Surrogate-model predictions

At the surrogate r²SCAN+rVV10 level, the marcasite-type CuSe2(101)/cubic InP(110) interface (remark: this method failed a lab check: work of separation) shows a separation work of 0.58 J/m^2. According to surrogate r²SCAN+rVV10, the fcc Pt(100)/InSe(0001) [P-6m2] interface (remark: this method failed a lab check: work of separation) has a separation work of 1.21 J/m^2. At the surrogate r²SCAN+rVV10 level, a film of Rh(001) on YAlO3(010) (remark: this method failed a lab check: a work of adhesion's change between two substrates) shows an ideal work of separation (W_sep) of 2.38 J/m^2. At the surrogate r²SCAN+rVV10 level, the cubic PtSn2(110)/orthorhombic CaZrO3(001) interface (remark: this method failed a lab check: work of separation) shows a separation work of 0.7 J/m^2.